Rough figures, taken from calculations and perturbed at random

When O substituting for N paired with Sn in place of one Ga atom in hexagonal GaN is calculated with approximate HSE06, the charge-conserving binding energy for O_N(+1) + Sn_Ga(+1) → O_N–Sn_Ga(+2) is -0.57 eV. We ran approximate HSE06 on Hf on In's site next to a vacancy of Ga in InGaZnO4 (P2/m) (an ordered alloy) (remark: Hf_In–v_Ga can rearrange into a lower defect; v_Ga can rearrange into a lower defect) and found that its association energy for Hf_In(+1) + v_Ga(-3) → Hf_In–v_Ga(-2) is 1.24 eV. When the P-on-C substitution paired with an extra F atom between lattice sites at nearest-neighbour distance in 4H-SiC is calculated with approximate HSE06 (remark: P_C–F_i(+2) is lower with its parts further apart), the binding energy (positive if they attract) (Fermi level at the valence band's top) is -0.87 eV. We ran approximate HSE06 on La on the Hf sublattice and a single La atom replacing Hf side by side in Hf0.5Zr0.5O2 in hafnia's polar orthorhombic form, with Hf and Zr in alternate (001) planes (remark: La_Hf–La_Hf(-2) can rearrange into a lower defect; La_Hf–La_Hf can rearrange into a lower defect) and found that its binding energy of the -2 complex is 0.19 eV. When Ga on Si's site next to interstitial Cr in diamond cubic Si is calculated with approximate HSE06, the binding energy (attraction positive) for Ga_Si(-1) + Cr_i(+1) + h⁺ → Ga_Si–Cr_i(+1) is 0.65 eV. When a B_Al substitution paired with a H_i interstitial in wurtzite AlN (P63mc) is calculated with approximate HSE06, the energy lowering upon pairing, B_Al(0) + H_i(+1) → B_Al–H_i(+1) is 1.47 eV. We ran approximate HSE06 on Ca on Al's site next to a vacancy of O in sapphire (Al2O3) and found that its binding energy (positive if they attract) (Ca_Al(-1) + v_O(+2) → Ca_Al–v_O(+1)) is 2.52 eV. When a nearest-neighbor pair of Ga at a Zr site and a F_O substitution in monoclinic ZrO2 is calculated with approximate HSE06, the charge-conserving binding energy for F_O(0) + Ga_Zr(-1) + e⁻ → F_O–Ga_Zr(-2) is 0.83 eV. We ran approximate HSE06 on the C_O-Sn_Hf pair in baddeleyite-type HfO2 (remark: some electrons of C_O–Sn_Hf(-4) may be the host's own) and found that its binding energy for C_O(-2) + Sn_Hf(-2) → C_O–Sn_Hf(-4) is -1.15 eV. When S occupying one O site and a single K interstitial side by side in α-quartz SiO2 is calculated with approximate HSE06 (remark: the host may rearrange around S_O–K_i(0)), the binding energy of the neutral pair is 0.49 eV.